Crystal	Symmetry	Method	Static dielectric constant
cubic Pr$_2$MgS$_4$	Fd$\bar{3}$m	ML-r²SCAN	13.3
monoclinic Ca$_4$SnSbTe$_6$	P2$_1$/m	ML-r2SCAN+U and HSE06	37.1